Learned estimates of DFT results for materials that may not exist (not simulated directly)

Calculations on a neutral missing Ga atom (VGa) in Na4Cu3GaO8 [P2/m] (Ga-rich) with ML-DFT-r2SCAN yield a defect formation enthalpy ΔHf of 8.35 eV.
Calculations on a neutral missing W atom (VW) in ordered Ta0.5Nb0.5W3 [P4/mmm] (W-rich) with ML-DFT-r2SCAN yield a defect formation enthalpy ΔHf of 3.85 eV.
Calculations on a neutral Mn vacancy in Er2MnPd [Fm-3m] (Mn-rich) with ML-DFT-r2SCAN yield a defect formation enthalpy ΔHf of 0.36 eV.
Calculations on a neutral missing Zr atom (VZr) in ZrZnGe [Pnma] (Zr-rich) with ML-DFT-r2SCAN yield a defect formation enthalpy ΔHf of 2.46 eV.